Estimates for ideal, clean interfaces

We ran ML-estimated r2SCAN+rVV10 on WN(10-10) deposited on CaHCl(001) (remark: this method failed a lab check: work of separation) and found that its interfacial work of separation is 0.3 J m⁻².

We ran ML-estimated r2SCAN+rVV10 on AlTi4N3(0001) deposited on SrF2(110) (remark: this method failed a lab check: work of separation) and found that its interfacial work of separation is 0.6 J m⁻².

We ran ML-estimated r2SCAN+rVV10 on R-3m Bi(01-12) on Pm-3m ErMg(100) and found that its interfacial work of separation is 2.1 J m⁻².

We ran ML-estimated r2SCAN+rVV10 on SrAg5(10-10) deposited on AuSn4(001) and found that its interfacial work of separation is 1.4 J m⁻².

We ran ML-estimated r2SCAN+rVV10 on CuS2(110) deposited on YScO3(001) (remark: this method failed a lab check: work of separation) and found that its interfacial work of separation is 1.4 J m⁻².

When PdSe2(001) deposited on AuBr(001) is calculated with ML-estimated r2SCAN+rVV10, the interfacial work of separation is 0.3 J m⁻².

When CuTe(001) deposited on NaMgAs(001) is calculated with ML-estimated r2SCAN+rVV10 (remark: this method failed a lab check: work of separation), the interfacial work of separation is 0.3 J m⁻².

We ran ML-estimated r2SCAN+rVV10 on La10Si8O3(10-10) deposited on Re(10-10) and found that its interfacial work of separation is 3.5 J m⁻².

We ran ML-estimated r2SCAN+rVV10 on Pmmn Cu3Al(100) on Fm-3m ZrB12(111) and found that its interfacial work of separation is 4.1 J m⁻².

When Pnma SrNbO3(010) on P63/mmc Nb2GaC(0001) is calculated with ML-estimated r2SCAN+rVV10, the interfacial work of separation is 2.9 J m⁻².

When PtCoO2(11-20) deposited on Ag2F(01-11) is calculated with ML-estimated r2SCAN+rVV10, the interfacial work of separation is 1.9 J m⁻².

We ran ML-estimated r2SCAN+rVV10 on Co2MnSi(111) deposited on PtSn(10-11) and found that its interfacial work of separation is 3.6 J m⁻².